Machine-learning estimates, not calculations

compound & method & work of separation [J/m²] \\
\hline
Hf$_2$S(0001)/TiGa$_3$(001) & ML-r2SCAN+rVV10 & 3.63 \\